Values estimated by a neural network (not first-principles results).

| compound | symmetry | theory | remark | result |
|---|---|---|---|---|
| amorphous SiO2–HfO2 dielectric stack incorporating a layer of Mg–V–O with cation fractions of 75% Mg and 25% V | - | ML-DFT (r2SCAN) | a learned potential made the glass; this method failed a lab check; the HfO2 is largely crystalline | threshold voltage shift ΔVth -0.272 V |
| Cu4 N5 Ta1 | R-3 | ML-DFT (r2SCAN) | - | elastic shear modulus 42.3 GPa |